Rough figures, taken from calculations and perturbed at random

## β-gallium sesquioxide (C2/m, no. 12), Ga-vacancy-assisted migration of Ga-site Zr, 2- charge state
approximate r²SCAN results
remark: r2SCAN's barrier changed by -0.36 eV from the smaller supercell to the larger, so it may not be converged in the cell's size
energy barrier for migration along [0 1 0]: 1.97 eV

## wurtzite zinc monoxide (P6_3mc, no. 186), Pt interstitial migration, neutral charge state
approximate r²SCAN results
energy barrier for migration within the (0 0 1) plane: 1.77 eV

## In2O3 (Ia-3), Sn migration by the vacancy mechanism, bixbyite, on In's site, paired with a vacancy of In, charge -2
approximate r²SCAN results
3D migration barrier: 2.84 eV

## ZnTe (F-43m), Cu migration by the interstitial mechanism, zinc-blende, charge +1
approximate HSE06 results
3D migration barrier: 0.2 eV

## TiO2 (I41/amd), Cu migration by the interstitial mechanism, anatase, charge +1
approximate r²SCAN results
3D migration barrier: 0.92 eV

## rutile tin(IV) oxide (P4_2/mnm, no. 136), Pd interstitial migration, 2+ charge state
approximate HSE06 results
energy barrier for migration along [0 0 1]: 0.84 eV

## ordered zinc-blende InGaAs2 (P-4m2, no. 115), As-vacancy-assisted migration of As-site Te, 2+ charge state
approximate HSE06 results
remark: The guest and the vacancy have formal charges of one sign, so they may repel, and be kept together only by the definition; In r2SCAN, at the highest saddle, a mostly filled level lies 0.22 eV above the host's conduction edge, so with that method's gap the defect may not hold this charge there
energy barrier for migration within the (0 0 1) plane: 2.64 eV

## InGaZnO4 (P2/m), Na migration by the interstitial mechanism, ordered crystalline, charge +1
approximate r²SCAN results
energy barrier for migration along [0 1 0]: 0.6 eV

## CaF2 (Fm-3m), O migration by the interstitial mechanism, fluorite-type, charge -2
approximate r²SCAN results
remark: In r2SCAN a form with the displaced host atom further from the guest, or the host further rearranged, lies up to 0.1 eV below the lowest compact form
3D migration barrier: 1.5 eV

## InP (F-43m), Ca migration by the interstitial mechanism, zinc-blende, charge +2
approximate r²SCAN results
3D migration barrier: 1.35 eV

## Si3N4 (P63/m), P migration by the interstitial mechanism, β-phase, charge +1
approximate r²SCAN results
energy barrier for migration along [0 0 1]: 0.21 eV

## zinc-blende boron monoarsenide (F-43m, no. 216), Ge interstitial migration, neutral charge state
approximate HSE06 results
3D migration barrier: 2.2 eV

## wurtzite beryllium monoxide (P6_3mc, no. 186), O-vacancy-assisted migration of O-site Cl, 3+ charge state
approximate HSE06 results
remark: The guest and the vacancy have formal charges of one sign, so they may repel, and be kept together only by the definition
energy barrier for migration within the (0 0 1) plane: 2.89 eV

## polar orthorhombic hafnium(IV) oxide (Pca2_1, no. 29), S interstitial migration, 2- charge state
approximate HSE06 results
energy barrier for migration along [0 0 1]: 1.48 eV

## rutile germanium(IV) oxide (P4_2/mnm, no. 136), Ge-vacancy-assisted migration of Ge-site La, 5- charge state
approximate r²SCAN results
energy barrier for migration along [0 0 1]: 2.71 eV

## 3C-carborundum (F-43m, no. 216), Al interstitial migration, 3+ charge state
approximate HSE06 results
3D migration barrier: 2.54 eV